Crystal	Symmetry	Case	Functional	Remark	Result
In0.5Ga0.5As0.9375Sb0.0625/In0.9375Al0.0625As0.5P0.5 interface, strained to InP (001)	-	-	ML-HSE06 + SOC	this method failed a lab check	conduction-band edge of In0.9375Al0.0625As0.5P0.5 above that of In0.5Ga0.5As0.9375Sb0.0625 0.2 eV
Sr0.5Pb0.5TiO3/KTa0.5Nb0.5O3 interface, strained to KTaO3 (001)	-	-	an ML model of a dielectric-dependent hybrid + SOC	this method failed a lab check	valence-band edge of Sr0.5Pb0.5TiO3 above that of KTa0.5Nb0.5O3 1.0 eV
amorphous As12Ge9Se63Te16	-	-	ML-r²SCAN+rVV10	a learned potential made the glass	formation energy relative to the pure elements 0.0 eV atom⁻¹
Sn8Mg8Sb15P	#5	-	ML-HSEsol	-	predicted band gap 1.0 eV
Cs2Cd2C3O9	#199	-	ML-DFT-HSE06	-	ε_∞ 2.6
amorphous Al95Co5 oxide	-	-	ML-r²SCAN with HSE06's shift	a learned potential made the glass; this method failed a lab check	predicted Tauc gap 4.7 eV
amorphous Hf84Se16 oxide	-	-	ML-r²SCAN with HSE06's shift	a learned potential made the glass; this method failed a lab check	predicted Tauc gap 4.8 eV
InZr7Si16	#69	-	ML-DFT-r2SCAN	-	predicted band gap 0.0 eV
Pt2Si (101) (ThH2 type) with an Al (001) overlayer	-	-	ML-r²SCAN+rVV10	this method failed a lab check	separation work 2.9 J/m^2
SnNi3	#221	-	ML-DFT-r2SCAN	-	mean linear CTE at room temperature 12 ×10⁻⁶ K⁻¹
Be4Mg3ON4	#166	Os dopant on an O site (Os_O)	ML-r²SCAN with HSE06 band edges	further charges may be stable	trap level E_t − E_v (+1/0) 1.6 eV
a-Y0.48In0.28La0.24O1.5	-	-	ML-r²SCAN+rVV10	a learned potential made the glass	Young's modulus E 98 GPa
GdDy3O6	#36	-	ML-DFT-HSE06	without LO-TO splitting	highest-frequency Γ mode without LO–TO splitting 616 1/cm
Si3N4	#227	C dopant on a N site (C_N)	ML-DFT-HSE06	further charges may be stable	acceptor ionization energy (0/-1) 1.7 eV
LaIn2AlS6	C2/c	(10-1) surface	an ML model of the study of adsorption in HSE06 (starting from r²SCAN+rVV10's structures)	-	ΔE_S* (HSE06) 0.5 eV
a-Sn0.48In0.22Zn0.16Mg0.14O1.59	-	-	ML-r²SCAN+rVV10	a learned potential made the glass	mass density (ρ) 6.2 g/cm3